Estimated by a model fitted to DFT

ML-r2SCAN+rVV10 run on trigonal TiTe2(0001)/tetragonal Hf5Te4(110) finished: work of separation (WoS) = 0.67 J/m^2
ML-r2SCAN+rVV10 run on bcc W(110)/bcc Ta(100) finished: work of separation (WoS) = 5.15 J/m^2
ML-r2SCAN+rVV10 run on bcc Na(100)/skutterudite IrAs3(100) (remark: this method failed a lab check: work of separation) finished: work of separation (WoS) = 1.53 J/m^2
ML-r2SCAN+rVV10 run on cubic LaB6(111)/rhombohedral Ti5Al2C3(0001) finished: work of separation (WoS) = 3.56 J/m^2
ML-r2SCAN+rVV10 run on I4/mmm CaO2(001) on R-3c LaAlO3(01-12) finished: work of separation (WoS) = 0.94 J/m^2
ML-r2SCAN+rVV10 run on trirutile MgTa2O6(100)/cubic InSb(100) finished: work of separation (WoS) = 0.49 J/m^2
ML-r2SCAN+rVV10 run on CoAl(110) in contact with rock salt-structured HfC(110) (remark: this method has passed no lab check, and failed one on pairs that react) finished: interfacial cleavage energy = 4.04 J/m^2
ML-r2SCAN+rVV10 run on P63/mmc ZrNi3(10-10) on Pm-3m YZn(110) finished: work of separation (WoS) = 3.72 J/m^2
ML-r2SCAN+rVV10 run on cubic DyH2(110)/cubic Mo3Ge(100) finished: work of separation (WoS) = 2.64 J/m^2
ML-r2SCAN+rVV10 run on cubic TmMg(100)/cubic ZrIr3(100) finished: work of separation (WoS) = 4.66 J/m^2
ML-r2SCAN+rVV10 run on Y(0001) in contact with ZrO2(−111) (baddeleyite type) (remark: this method failed a lab check: a work of adhesion's change between two substrates) finished: interfacial cleavage energy = 1.96 J/m^2
ML-r2SCAN+rVV10 run on R-3m Bi(0001) on P-6m2 WN(0001) finished: work of separation (WoS) = 1.49 J/m^2
ML-r2SCAN+rVV10 run on V(110) on MoN(10−10) (δ-MoN structure) (remark: this method has passed no lab check, and failed one on pairs that react) finished: interfacial cleavage energy = 5.14 J/m^2
ML-r2SCAN+rVV10 run on tetragonal AgInSe2(101)/cubic CdSe(110) finished: work of separation (WoS) = 0.38 J/m^2
ML-r2SCAN+rVV10 run on Ce(001) in contact with ZrO2(−111) (baddeleyite type) (remark: this method failed a lab check: a work of adhesion's change between two substrates) finished: interfacial cleavage energy = 1.72 J/m^2
ML-r2SCAN+rVV10 run on P63/mmc Zn(0001) on Pm-3m ThTe(111) finished: work of separation (WoS) = 1.79 J/m^2
ML-r2SCAN+rVV10 run on P63/mmc PdTe(10-11) on R-3m AgScO2(01-12) (remark: this method failed a lab check: work of separation) finished: work of separation (WoS) = 0.61 J/m^2
ML-r2SCAN+rVV10 run on rhombohedral Y2C(0001)/B27-TiB(001) finished: work of separation (WoS) = 3.11 J/m^2
ML-r2SCAN+rVV10 run on Rh(111) in contact with BN(110) (zinc blende type) (remark: this method failed its lab check) finished: interfacial cleavage energy = 2.09 J/m^2
ML-r2SCAN+rVV10 run on Im-3m Mo(100) on P-6m2 MoP(10-11) finished: work of separation (WoS) = 4.8 J/m^2
ML-r2SCAN+rVV10 run on L12 HfIr3(111)/C15 YNi2(111) finished: work of separation (WoS) = 4.05 J/m^2
ML-r2SCAN+rVV10 run on P6/mmm YSi2(10-10) on I4/mcm CuAl2(110) finished: work of separation (WoS) = 1.82 J/m^2
ML-r2SCAN+rVV10 run on hexagonal C(0001)/orthorhombic BaAg2(011) finished: work of separation (WoS) = 0.62 J/m^2
ML-r2SCAN+rVV10 run on cubic LuRh2(111)/grossite CaAl4O7(100) (remark: this method failed a lab check: work of separation) finished: work of separation (WoS) = 1.78 J/m^2